Surrogate-model predictions

With ML-predicted HSE06, we obtain for Te on the O sublattice and the Ta_Hf substitutional defect side by side in polar orthorhombic HfO2 (remark: shallow levels aren't counted) a transition level below conduction band (-3/-4) of 0.53 eV.
Calculations on an O interstitial beside Mg replacing a Si atom in 3C-SiC with ML-predicted HSE06 yield a binding energy for E_F pinned at the conduction band's bottom of 0.25 eV.